Provenance: each value below was estimated by a machine-learned model emulating the named method, and none was calculated or measured. Some random noise has been added.

Q: What is the ML-HSE06 neutral binding energy (referenced to the two isolated neutral defects, positive if pairing is favoured) for the Al interstitial with the H_i defect as its nearest neighbour in cuprite Cu2O? A: about 2.1 eV.
For an extra Au atom on the monolayer immediately neighbouring a single Pd adatom in monolayer MoTe2, the ML-HSE06 defect binding energy (pair and separate parts all uncharged, positive means bound) is about 1.82 eV.
The predicted binding energy (neutral pair relative to its separate neutral parts, positive if bound) for one Al atom in an interstitial position and substitutional Na on the B site in adjacent positions in the cubic BN lattice, using ML-HSE06, is 7.1 eV.
Using ML-HSE06, we find that the binding energy for a complex of Ag on the N sublattice and one Mg atom in place of a host N atom at nearest-neighbour separation in Si2N2O (Cmc21) (remark: all defects neutral) is 1.47 eV.
Within ML-HSE06, the binding energy (energy released when two neutral defects form a neutral pair) for the nearest-neighbour configuration of one As atom in place of a host Si atom and Bi occupying one O site in Si2N2O (Cmc21) comes to 4.37 eV.
Within ML-HSE06, the neutral binding energy (referenced to the two isolated neutral defects, positive if pairing is favoured) for a defect pair in In0.5Ga0.5As, with In and Ga in alternate (001) planes (the real alloy is mostly random) with the Ca_Ga substitutional defect next to the As monovacancy comes to 2.1 eV.
Note on the V_Ga defect and Cd occupying one Zn site side by side in crystalline InGaZnO4, with Ga and Zn ordered in rows: defect-pair binding energy (all species neutral, positive for attraction) with ML-HSE06 is about 0.6 eV.
The table lists the ML-HSE06 neutral-pair binding energy (positive when the pair is more stable than its separate neutral parts) for an extra Nb atom between lattice sites and S on the O sublattice in adjacent positions in the ZrO2 (P21/c) lattice as 0.2 eV.
The ML-HSE06 binding energy (neutral pair relative to its separate neutral parts, positive if bound) for a defect pair in SiC (P63mc) with the Fe_Si substitutional defect next to the Pd_i defect is about 4.3 eV.
Q: What is the ML-HSE06 association energy (energy released on pairing, with all species neutral) for a defect pair in polar orthorhombic HfO2 with the P-on-O substitution next to interstitial Ni? A: 4.30 eV.
Next is α-quartz SiO2 with one Zr atom in an interstitial position sitting right next to a single Be atom replacing Si, where ML-HSE06 puts the binding energy (cost of moving the two defects far apart, all species neutral) at 9.95 eV.
